Machine-learning estimates for possibly hypothetical materials (not simulated directly).

[ML-r2SCAN+U] Ca2Fe7O18 (P-1, #2): effective mass of holes = 7 mₑ